Estimates, from a fitted model

# ML-estimated formation enthalpy [eV/atom]; ML-estimated fusion temperature [kelvin]; ML-estimated mean atomic volume [Å³]; ML-estimated bulk modulus [GPa]; ML-estimated thermal conductivity κ [W/(m K)]
Be2Ge, -0.09 1600 12.4 101 41.6
C2/m Ce2O2Fe2, -1.99 1900 15.8 104 3.36
Ga3H12La, -0.08 410 13.6 13.3 3.09
CuZrF6 (copper(II) hexafluorozirconate), -3.19 970 14.5 11.7 2.23
F13Ho3K3OY, -4.00 1300 14.7 71 1.52
orthorhombic Ge2N (Fddd, no. 70), 0.02 1100 16.3 74 14.0
BaGe2MgO6, -2.57 1600 13.8 84 2.66
B4GdMo3Pr, -0.44 2000 14.1 166 16.9
Ag6Pt2S5, -0.21 1000 18.9 61 0.53
Br5PZn, -0.69 430 31 11.6 0.97
Cs6O7S2, -1.94 950 24 24.0 0.72
CrMn, -0.10 1700 12.3 126 18.3
H8NiO8S, -1.21 610 8.6 37.3 2.02
Ga3S4, -1.04 1300 22 43.9 2.53
Ce2GaN3, -1.47 2000 14.6 140 4.15
Co23C6, 0.08 1400 9.8 221 15.7
CuGa, -0.13 760 14.1 106 69
BaY, -0.01 1200 46 18.1 10.9
La7Cu10, -0.18 940 22 53 10.2
CaNi(CO3)2, -1.99 1400 10.4 104 4.92
FNdSe, -3.16 1900 19.5 94 2.82
O8Zr5, -3.44 2300 12.3 176 6.6
NaSi3, -0.02 940 21 49.6 6.6
LiP3, -0.35 930 19.7 31.6 8.9